It is known that Li3As4W4O22 has an ML-estimated volume per atom of 11.92 Å³. It is known that Mo10Li6O33 has an ML-estimated volume per atom of 13.10 Å³. It is known that Cs2Te3 has an ML-estimated volume per atom of 45.4 Å³. It is known that Al2BaSm2O7 has an ML-estimated volume per atom of 12.16 Å³.